Machine-learning estimates, not calculations

At the ML-estimated r2SCAN+rVV10 level, Pnma Cr3C(011) on Pnma PdSi(101) shows a work per unit area to separate the interface into two free surfaces of 3.5 J/m2.
At the ML-estimated r2SCAN+rVV10 level, I4/mmm Y2BiO2(101) on P41212 TeO2(100) (remark: this method failed a lab check: work of separation) shows a work per unit area to separate the interface into two free surfaces of 1.4 J/m2.
According to ML-estimated r2SCAN+rVV10, the ZrNi₃(101̄0) [P6₃/mmc]/LaP(100) [Fm3̄m] interface (remark: this method failed a lab check: work of separation) has a work per unit area to separate the interface into two free surfaces of 2.53 J/m2.
At the ML-estimated r2SCAN+rVV10 level, the olivine-structured BeAl₂O₄(101)–Y(0001) interface (remark: this method failed a lab check: a work of adhesion's change between two substrates) shows a reversible work per unit area to separate the interface into two free surfaces of 2.16 J/m2.